Surrogate-model predictions for known or invented materials.

At the ML-DFT-r2SCAN level, monoclinic Ag4Dy4K2Se9 [No. 12] shows a Poisson ratio of 0.285. According to ML-DFT-r2SCAN, Y5Mg4 [P63/mcm] has a Poisson ratio of 0.281. At the ML-DFT-r2SCAN level, orthorhombic BaBr2O6 [No. 43] shows a Poisson ratio of 0.286. According to ML-DFT-r2SCAN, hexagonal Ni5Ca3 [No. 194] has a Poisson ratio of 0.302. According to ML-DFT-r2SCAN, MnB [P63/mmc] has a Poisson ratio of 0.192. According to ML-r²SCAN+rVV10, Sr2LaGeS5 [Cmc21] has a Poisson ratio of 0.272. At the ML-DFT-r2SCAN level, Y2PdSn6 [Cmmm] shows a Poisson ratio of 0.258. At the ML-DFT-r2SCAN level, tetragonal Fe12Al7Ge15 [No. 129] shows a Poisson ratio of 0.245. At the ML-DFT-r2SCAN level, monoclinic SiAsTe [No. 14] shows a Poisson ratio of 0.243. At the ML-DFT-r2SCAN level, orthorhombic Ga2ZnSiN4 [No. 65] shows a Poisson ratio of 0.268. At the ML-DFT-r2SCAN level, tetragonal ZnMo2Pd9 [No. 123] shows a Poisson ratio of 0.321. According to ML-DFT-r2SCAN, tetragonal TaVP2 [No. 123] has a Poisson ratio of 0.250. According to ML-r²SCAN+U, orthorhombic Sb3CrO7 [No. 20] has a Poisson ratio of 0.244. According to ML-DFT-r2SCAN, rhombohedral ZnNi4LaSi2 [No. 166] has a Poisson ratio of 0.348. At the ML-r²SCAN+rVV10 level, rhombohedral HgBe2MgLa3Sr [No. 160] shows a Poisson ratio of 0.265. At the ML-DFT-r2SCAN level, V4IrPdC2 [P-6m2] shows a Poisson ratio of 0.291. At the ML-DFT-r2SCAN level, orthorhombic Ti2AgMgLa [No. 44] shows a Poisson ratio of 0.328. According to ML-DFT-r2SCAN, hexagonal ordered ScTe0.25S0.75 [No. 194] has a Poisson ratio of 0.258. According to ML-DFT-r2SCAN, monoclinic AlCu2SeS2 [No. 9] has a Poisson ratio of 0.350. According to ML-DFT-r2SCAN, tetragonal InFe4Ni5 [No. 123] has a Poisson ratio of 0.329. At the ML-DFT-r2SCAN level, monoclinic Pd4Ni5Co2 [No. 12] shows a Poisson ratio of 0.324. According to ML-DFT-r2SCAN, tetragonal Co2Th15Ba3P19 [No. 120] has a Poisson ratio of 0.274. According to ML-DFT-r2SCAN, cubic GaRhRe2 [No. 225] has a Poisson ratio of 0.339. According to ML-r²SCAN+U, tetragonal TcGeS4 [No. 88] has a Poisson ratio of 0.239.